Estimates, from a fitted model

# ML-estimated Debye temperature [K]; ML-estimated room-temperature thermal conductivity [W/(cm K)]; ML-estimated volume per atom [Å³]; ML-estimated volume modulus [GPa]; ML-estimated polycrystalline shear modulus [GPa]
MgB2W5 | 410 0.272 13.1 290 140
Cu4 Ge4 Zr3 | 390 0.151 15.7 129 72
As1 Cd1 Cs1 | 170 0.0145 32 23.7 16
Mn1 Pt1 Sb3 [Cmmm, orthorhombic] | 200 0.0282 23 79 32
Al1 Cr1 Rh2 | 410 0.232 13.6 206 100
Ag1 Mo2 O7 | 280 0.0227 13.8 51 22
Ag10 Ba1 Ge1 S10 Sn1 | 160 0.00227 22 40.6 11
Ba0.9Sr0.1Pb3 [R-3m, rhombohedral] | 130 0.080 33 33.4 16
Fe1 Na1 P1 | 380 0.080 16.5 56 37
Pt1 Sc3 | 230 0.0281 21 88 23
Ga20Mo4S | 280 0.0260 18.0 87 51
BaY3Pd | 170 0.0089 33 33.4 14
Ba1 Cr1 Fe1 P2 | 350 0.0332 19.3 68 46
Ba0.92Mg0.08Mn2As2 | 250 0.0209 23 45.8 29
Pt1 Sn1 Y1 | 260 0.181 21 118 55
Mn1.7Ge2.3 | 390 0.064 14.7 99 60